# Properties predicted by machine learning for real and hypothetical materials (not first-principles results)

## HfNiPt2Sn2Sr2 in R3m
ML-DFT-r2SCAN results
ρλ product along the best axis: 20.0 ×10⁻¹⁶ Ω m²

## intermetallic Ho5Ir4Mg in P-4
ML-DFT-r2SCAN results
crystal binding energy relative to isolated atoms: 6.03 eV atom⁻¹

## tellurium(VI) oxide in Fd-3m
ML-DFT-r2SCAN results
density: 5.17 g/cc

## OSbAgSi3 in Fmmm
ML-DFT-r2SCAN results
energy of the lowest plasmon mode: 14.6 eV

## Nb2V9Pd in P4/mmm
ML-DFT-r2SCAN results
reflectivity (633 nm): 62.5 %

## nickel gallium aluminum sulfide NiGaAlS4 in Imma
ML-r2SCAN + SOC results
linear spin-splitting coefficient for holes: 0.0000 eV Å

## PdSn4–AlN(000-1) interface
ML-r2SCAN with HSE06 band edges results
remark: this method failed a lab check
φBp: 2.58 eV

## amorphous Si71P10Al10Ca9 oxide
ML-r2SCAN+rVV10 results
remark: a learned potential made the glass
average bond length: 1.722 Å